Formula & Symmetry & Method & low-frequency dielectric constant \\
\hline
CoVO₄ & No. 2 & ML-r2SCAN & 14 \\
AgAlCr₄Te₈ & No. 216 & ML-r2SCAN+U and HSE06 & 13 \\
ZnGaAlOSe₃ & No. 1 & ML-r2SCAN and r2SCAN+rVV10 & 9 \\
Sc₂ZnTiO₆ & No. 4 & ML-r2SCAN and HSE06 & 25 \\